Machine-learning estimates for possibly hypothetical materials.

ML-r2SCAN predicts that a film of Ta₃Cu on a-Al₂O₃ (remark: a learned potential made the glass; this method failed a lab check) has a Φm,eff of 3.92 eV. ML-r2SCAN gives Ca4 Fe3 H22 Sr4 (space group P4̄3m) an ε_inf of 4.14. ML-r²SCAN+U predicts that Co1 F6 Fr2 Rb1 (space group Immm) has a mh of 19.2 mₑ. ML-DD-RSH-CAM gives the O vacancy (V_O) in Ca2 Ga1 O13 Pb2 Sb3 (space group R3m) (remark: further charges may be stable) an E(+/0) - E_VBM of 3.09 eV. ML-r2SCAN gives H₁₂PbC₁₀Br₃N₃ (space group Pnma) a static dielectric constant κ of 7.5. ML-r²SCAN+rVV10 gives La₄Ti₃O₁₂(0001) (R3̄) covered by Pt₂Ge(101̄1) (P6̄2m) (remark: this method failed a lab check) a work of separation of 1.24 J m⁻². ML-r2SCAN gives HfCu2 (space group P6/mmm) a formation enthalpy of -0.12 eV/atom. ML-r²SCAN with HSE06 band edges gives the TaPt₃/SiGe(110) interface (remark: this method failed a lab check) a barrier height ΦBn of 0.75 eV. ML-r²SCAN+U+rVV10 gives Ac2 Li1 O6 W1 (space group P2₁/c) (remark: without LO-TO splitting) a highest-frequency Γ mode without LO–TO splitting of 733 1/cm. ML-HSE06+SOC gives the In₀.₃₁₂₅Al₀.₃₁₂₅Ga₀.₃₇₅As/In₀.₄₃₇₅Al₀.₄₃₇₅Ga₀.₁₂₅P heterojunction (substrate: GaAs(001)) (remark: this method failed a lab check) a band offset CBM(In₀.₄₃₇₅Al₀.₄₃₇₅Ga₀.₁₂₅P) − CBM(In₀.₃₁₂₅Al₀.₃₁₂₅Ga₀.₃₇₅As) of 0.11 eV. ML-r2SCAN gives Br12 Cs1 Cu2 I7 Rb2 (space group C2/c) a r2SCAN electronic dielectric constant of 5.94. ML-r²SCAN+U gives Ca3 Mn1 O4 (space group Cmmm) a CBM effective mass of 0.64 mₑ.